Machine-learning estimates (not first-principles results):

We ran ML-HSE06 + spin-orbit coupling on the interface of In0.1875Al0.125Ga0.6875Sb with CdSe0.375S0.625, (001) orientation, at the in-plane lattice constant of GaAs (remark: this method failed a lab check) and found that its band offset VBM(In0.1875Al0.125Ga0.6875Sb) − VBM(CdS0.625Se0.375) is 2.1 eV.

When the interface of Si0.59375Ge0.28125Sn0.125 with Ge, (110) orientation, at the in-plane lattice constant of Ge is calculated with ML-HSE06 + spin-orbit coupling (remark: this method failed a lab check), the band offset VBM(Si0.59375Ge0.28125Sn0.125) − VBM(Ge) is -0.3 eV.

We ran ML-HSE06 + spin-orbit coupling on the interface of InP0.625As0.375 with Mg0.8125Hg0.1875Se, (001) orientation, at the in-plane lattice constant of InAs (remark: this method failed a lab check) and found that its band offset VBM(InAs0.375P0.625) − VBM(Hg0.1875Mg0.8125Se) is 1.0 eV.

When AlAs0.75Sb0.25/Si on GaAs0.75P0.25(001) is calculated with ML-HSE06 + spin-orbit coupling (remark: this method failed a lab check), the band offset VBM(AlAs0.75Sb0.25) − VBM(Si) is 0.1 eV.

We ran ML-HSE06 + spin-orbit coupling on In0.25Ga0.75As0.375P0.625/In0.75Ga0.25P on GaAs(001) (remark: this method failed a lab check) and found that its band offset VBM(In0.25Ga0.75As0.375P0.625) − VBM(In0.75Ga0.25P) is 0.1 eV.

We ran ML-HSE06 + spin-orbit coupling on the interface of Al0.875Ga0.125P0.6875Sb0.3125 with In0.9375Ga0.0625As0.125P0.875, (110) orientation, at the in-plane lattice constant of In0.0625Ga0.9375As (remark: this method failed a lab check) and found that its band offset VBM(Al0.875Ga0.125P0.6875Sb0.3125) − VBM(In0.9375Ga0.0625As0.125P0.875) is 0.0 eV.

We ran ML-HSE06 + spin-orbit coupling on the interface of CdS0.25Se0.4375Te0.3125 with Al0.125In0.875P, (110) orientation, at the in-plane lattice constant of GaSb (remark: this method failed a lab check) and found that its band offset VBM(CdS0.25Se0.4375Te0.3125) − VBM(In0.875Al0.125P) is -0.2 eV.

We ran ML-HSE06 + spin-orbit coupling on the interface of GaAs with Al0.75Ga0.25As0.875P0.125, (001) orientation, at the in-plane lattice constant of AlAs0.5625P0.4375 (remark: this method failed a lab check) and found that its band offset VBM(GaAs) − VBM(Al0.75Ga0.25As0.875P0.125) is 0.5 eV.

When the interface of Al0.0625Ga0.9375As0.5625Sb0.4375 with AlSb, (110) orientation, at the in-plane lattice constant of InP is calculated with ML-HSE06 + spin-orbit coupling (remark: this method failed a lab check), the band offset VBM(Al0.0625Ga0.9375As0.5625Sb0.4375) − VBM(AlSb) is -0.1 eV.

We ran ML-HSE06 + spin-orbit coupling on Al0.75Ga0.25As0.5625Sb0.4375/In0.0625Al0.9375As0.625Sb0.375 on InP(001) (remark: this method failed a lab check) and found that its band offset VBM(Al0.75Ga0.25As0.5625Sb0.4375) − VBM(In0.0625Al0.9375As0.625Sb0.375) is 0.1 eV.

When the interface of GaP0.4375As0.5625 with Ga0.1875In0.8125As, (001) orientation, at the in-plane lattice constant of In0.25Al0.75As is calculated with ML-HSE06 + spin-orbit coupling (remark: this method failed a lab check), the band offset VBM(GaAs0.5625P0.4375) − VBM(In0.8125Ga0.1875As) is -0.2 eV.

When the interface of Ga0.6875Al0.3125Sb with InAs0.125P0.5Sb0.375, (001) orientation, at the in-plane lattice constant of In0.125Al0.875Sb is calculated with ML-HSE06 + spin-orbit coupling (remark: this method failed a lab check), the band offset VBM(Al0.3125Ga0.6875Sb) − VBM(InAs0.125P0.5Sb0.375) is 0.3 eV.

When Al0.6875Ga0.3125As0.5625Sb0.4375/In0.5625Al0.25Ga0.1875As on InP(110) is calculated with ML-HSE06 + spin-orbit coupling (remark: this method failed a lab check), the band offset VBM(Al0.6875Ga0.3125As0.5625Sb0.4375) − VBM(In0.5625Al0.25Ga0.1875As) is 0.2 eV.

When the interface of In0.8125Ga0.1875As0.6875P0.3125 with InP, (001) orientation, at the in-plane lattice constant of In0.9375Ga0.0625P is calculated with ML-HSE06 + spin-orbit coupling (remark: this method failed a lab check), the band offset VBM(In0.8125Ga0.1875As0.6875P0.3125) − VBM(InP) is 0.4 eV.

We ran ML-HSE06 + spin-orbit coupling on the interface of CdTe0.75S0.25 with MgTe0.875S0.125, (001) orientation, at the in-plane lattice constant of CdS0.1875Te0.8125 (remark: this method failed a lab check) and found that its band offset VBM(CdS0.25Te0.75) − VBM(MgS0.125Te0.875) is 0.5 eV.

When the interface of Ge0.09375Si0.90625 with Si0.875Ge0.0625Sn0.0625, (110) orientation, at the in-plane lattice constant of InP is calculated with ML-HSE06 + spin-orbit coupling (remark: this method failed a lab check), the band offset VBM(Si0.90625Ge0.09375) − VBM(Si0.875Ge0.0625Sn0.0625) is 0.0 eV.

We ran ML-HSE06 + spin-orbit coupling on the interface of GaSb0.25As0.75 with In0.3125Al0.125Ga0.5625P, (001) orientation, at the in-plane lattice constant of GaAs (remark: this method failed a lab check) and found that its band offset VBM(GaAs0.75Sb0.25) − VBM(In0.3125Al0.125Ga0.5625P) is 0.9 eV.

We ran ML-HSE06 + spin-orbit coupling on the interface of AlAs with Ga0.6875In0.3125P, (001) orientation, at the in-plane lattice constant of InP (remark: this method failed a lab check) and found that its band offset VBM(AlAs) − VBM(In0.3125Ga0.6875P) is -0.2 eV.

When the interface of Al0.375In0.625P with Ga0.75Al0.25As, (001) orientation, at the in-plane lattice constant of GaAs is calculated with ML-HSE06 + spin-orbit coupling (remark: this method failed a lab check), the band offset VBM(In0.625Al0.375P) − VBM(Al0.25Ga0.75As) is -0.5 eV.

We ran ML-HSE06 + spin-orbit coupling on In0.125Al0.6875Ga0.1875N/In0.1875Al0.625Ga0.1875N on Cd0.125Zn0.875O(0001) (remark: this method failed a lab check) and found that its band offset VBM(In0.125Al0.6875Ga0.1875N) − VBM(In0.1875Al0.625Ga0.1875N) is -0.1 eV.

We ran ML-HSE06 + spin-orbit coupling on the interface of GaP0.4375As0.5625 with MgSe, (001) orientation, at the in-plane lattice constant of InAs0.125P0.875 (remark: this method failed a lab check) and found that its band offset VBM(GaAs0.5625P0.4375) − VBM(MgSe) is 1.8 eV.

When the interface of Cd0.25Mg0.75S0.875Se0.125 with Al0.4375In0.5625As, (001) orientation, at the in-plane lattice constant of Si0.59375Ge0.40625 is calculated with ML-HSE06 + spin-orbit coupling (remark: this method failed a lab check), the band offset VBM(Cd0.25Mg0.75S0.875Se0.125) − VBM(In0.5625Al0.4375As) is -2.0 eV.

We ran ML-HSE06 + spin-orbit coupling on In0.5625Al0.4375As0.875Sb0.125/InAs0.75Sb0.25 on GaSb(001) (remark: this method failed a lab check) and found that its band offset VBM(In0.5625Al0.4375As0.875Sb0.125) − VBM(InAs0.75Sb0.25) is -0.3 eV.

We ran ML-HSE06 + spin-orbit coupling on Zn0.8125Mg0.1875Se/GaAs on GaAs(001) (remark: this method failed a lab check) and found that its band offset VBM(Zn0.8125Mg0.1875Se) − VBM(GaAs) is -1.1 eV.